A fitted model's guesses for known or invented materials:

Q: What does ML-DFT (r2SCAN) give for Pd₂P₂O₇ in #12?
A: The bulk modulus K is 79 GPa.

Task: estimate the ML-DFT (r2SCAN) result for the (0001) surface plane of Sc₃ZrRu₄ in #166.
Answer: E_vac − E_F 3.6 eV

Task: estimate the ML-hybrid DFT (HSE06) result for the point defect F_{O} in CsRb₂BO₃ in #59 (remark: further charges may be stable).
Answer: (1+/0) charge transition level above the VBM 3.9 eV

Task: estimate the ML-DFT (r2SCAN) result for Ca₄Y₂Hf₃Al₃Rh₁₂ in #8.
Answer: bulk modulus K 123 GPa

Q: What does ML-r2SCAN+rVV10 give for BL NbTe₂ (remark: this method failed a lab check)?
A: The separation work is 0.45 J m⁻².

Task: estimate the ML-HSE06 + SOC result for Mg0.3125Zn0.6875O/Al0.1875Ga0.8125N on GaN(10−10) (remark: this method failed a lab check).
Answer: band offset CBM(Al₀.₁₈₇₅Ga₀.₈₁₂₅N) − CBM(Mg₀.₃₁₂₅Zn₀.₆₈₇₅O) 0.1 eV

Task: estimate the ML-hybrid DFT (HSE06) result for Zr₂TiGeO₈ in #121.
Answer: estimated band-gap energy 4.7 eV

Q: What does ML-DFT (r2SCAN) give for V₆CoAs in #200?
A: The modulus of rigidity is 101 GPa.

Task: estimate the ML-r2SCAN+D3 result for a-Sb₂₀Ga₁₀S₄₄Se₂₆ (remark: a learned potential made the glass).
Answer: formation energy per atom -0.2 eV atom⁻¹

Q: What does ML-DFT (r2SCAN) give for the (101) surface of KHf2Se4 in Pnma?
A: The surface energy γ is 0.4 J m⁻².

Q: What does ML-r2SCAN+rVV10 with HSE06 band edges give for Cs₂GeF₆(111) [Fm-3m] covered by NaYS₂(0001) [R-3m]?
A: The band offset VBM(NaYS₂) − VBM(Cs₂GeF₆) is 5.5 eV.

Q: What does ML-DFT (r2SCAN) give for Ge₃PN in #63 (remark: without LO-TO splitting)?
A: The ω_max(Γ) is 639 1/cm.

Q: What does ML-DFT (r2SCAN) give for the crystalline HfTaC₂–Al₂O₃ interface, interfacial oxygen 2 nm⁻² (remark: a learned potential made the glass; this method failed a lab check)?
A: The EWF is 5.3 eV.

Q: What does ML-hybrid DFT (HSE06) give for a-Sb₃₁Sr₁₂S₅₇ (remark: a learned potential made the glass)?
A: The estimated energy gap excluding band tails is 2.4 eV.

Task: estimate the ML-DFT (r2SCAN) result for YSc₂Pt₉ in #146.
Answer: estimated band-gap energy 0.0 eV

Task: estimate the ML-DFT (r2SCAN) result for the (0001) surface of Ca3Ni8In in R3m.
Answer: E_vac − E_F 2.9 eV

Task: estimate the ML model of a dielectric-dependent hybrid + SOC result for the interface of SrHfO₃ with KNbO₃ on NaTaO₃(001) (remark: this method failed a lab check).
Answer: band offset VBM(SrHfO₃) − VBM(KNbO₃) -0.2 eV

Task: estimate the ML-DFT (r2SCAN) result for a dilute Fe solute in Ag in Fm-3m.
Answer: E_sol relative to the pure solute element 1.2 eV

Task: estimate the ML-r2SCAN+rVV10 result for LaS(100) [Fm-3m] on a HfS₃(001) [P2₁/m] substrate (remark: this method failed a lab check).
Answer: interface separation energy 1.4 J m⁻²

Task: estimate the ML-r2SCAN and r2SCAN+rVV10 result for Sr₆CaMg₂Sb₆ in #164.
Answer: ion-clamped dielectric constant 9

Task: estimate the ML-r2SCAN+rVV10 result for a-Si–La–Al–B–O–N (22.6 at.% Si, 6.6 at.% La, 5.1 at.% Al, 4.7 at.% B, 43.3 at.% O and 17.7 at.% N) (remark: a learned potential made the glass).
Answer: density ρ 3.4 g/cm³

Q: What does ML-DFT (r2SCAN) give for Ti4Mn4Co2Ge4IrRh in P-4m2?
A: The bulk modulus K is 188 GPa.

Task: estimate the ML-DFT (r2SCAN) result for Mg on Ga's site in GaAs in F-43m (remark: further charges may be stable).
Answer: (0/1−) charge transition level above the VBM 0.0 eV

Task: estimate the ML-DFT (r2SCAN) result for a pair of Mg_Si and Si_Mg antisite defects in Mg₂Si in #225 (charge: 0).
Answer: ΔE for site exchange of a nearby atom pair 4.3 eV